These calculated values have been blurred a little, so none is exact

baddeleyite-type hafnium(IV) oxide, magnesium–scandium complex (Mg(Hf)–Sc(Hf)) by approximate DFT-HSE06 -> binding energy (positive if they attract) (Mg_Hf(-2) + Sc_Hf(-1) → Mg_Hf–Sc_Hf(-3)) -0.3 eV
wurtzite GaN (space group P63mc), B on Ga's site next to S on N's site by approximate DFT-HSE06 -> binding energy (positive if they attract) (between neutral defects) 0.66 eV